ML-G0W0 with spin-orbit coupling predicts that Be2AlP5 (I-4) has an estimated energy band gap of 1.9 eV.
ML-r2SCAN+rVV10 gives the (112) surface of Zn2SeS (P-4m2) an IP of 6.1 eV.
ML-r2SCAN predicts that TiNb4In (C2/m) has an ω_p of 3.5 eV.
ML-r2SCAN gives CsLuF4 (P21/c) a formation energy from the elements of -3.9 eV atom⁻¹.
ML-r2SCAN+rVV10 predicts that amorphous Al65Si35 oxynitride with 45% N (remark: a learned potential made the glass) has a formation energy E_f of -2.2 eV atom⁻¹.
ML-r2SCAN+rVV10 gives BaTlBi (F-43m) a formation energy from the elements of -0.7 eV atom⁻¹.
ML-r2SCAN+rVV10 gives MgCd2Ga3As3 (P-1) a compression modulus of 55 GPa.
ML-r2SCAN+rVV10 predicts that KTbGeSe4 (P21) has a conduction-band effective mass of 1.0 m_e.
ML-r2SCAN+rVV10 predicts that Cs4NpPu3S8 (P21) has an estimated energy band gap of 0.4 eV.
ML-HSE06 + spin-orbit coupling gives the interface of CdMgSe (Cd content 18.75%) with GaAsP (P content 18.75%) on InP(001) (remark: this method failed a lab check) a valence band step from the second layer to the first layer of -1.6 eV.
ML-r2SCAN with hybrid band edges predicts that a monolayer WSe2 channel with an amorphous Ti0.6Zr0.4O2 dielectric (remark: a learned potential made the glass; this method failed a lab check) has a ΔE_c (insulator minus the semiconductor) of 0.0 eV.
ML-r2SCAN predicts that PdGa4Al (I4/mcm) has an ω_p of 5.2 eV.
ML-r2SCAN predicts that CoNbAs (P4mm) has a G of 89 GPa.
ML-r2SCAN+rVV10 gives trigonal Te(10-10) with a hexagonal Nd(0001) overlayer, coincidence cell 2 (remark: this method failed a lab check) a work of separation per unit area of 2.7 J/m².
ML-r2SCAN+rVV10 gives K6YbCl8 (Fm-3m) a conduction-band effective mass of 0.5 m_e.
ML-HSE06 + spin-orbit coupling gives the interface of CdMgTe (Cd content 87.5%) with Zn0.3125Cd0.1875Mg0.5Te on CdTe(001) (remark: this method failed a lab check) a conduction band step from the first layer to the second layer of 0.5 eV.